Estimates, from a fitted model

Columns: ML-estimated lattice contribution to the thermal conductivity [W/(m K)]; ML-estimated Young modulus [GPa]; ML-estimated formation enthalpy [eV/atom]
Ce0.91Fe3.8Os0.2Sb11.97 1.5 142 -0.23
Eu4Cd6AgAs6P 1.2 73 -0.77
Ag3Sr3SbAs4 1.1 75 -0.70
Ni2CuNa2TeAs4 1.7 52 -0.38
MoSnCo 5.1 184 -0.03
Sr14Si3As12 (R3) 1.2 64 -1.13
SrNd3Pb5 1.4 63 -0.70
InCa3Sb3 1.1 56 -0.91